Predictions of a model fitted to DFT for known or invented materials (not simulated directly).

Compound & Symmetry & Method & Estimated energy band gap [eV] \\
\hline
Rb$_2$Zr$_6$Al$_{10}$Pt$_3$Au$_5$ & Pm & ML-r²SCAN & 0.0 \\